Machine-learning estimates, not calculations

{"formula": "monoclinic Ga2O3", "case": "complex of a selenium atom occupying an oxygen lattice site and an oxygen self-interstitial", "xc": "surrogate HSE06 hybrid DFT", "E_bind for Se(O) (q = +3) + O(i) (q = +1) -> (Se(O)-O(i)) (q = +4) (positive if bound) [eV]": 1.31}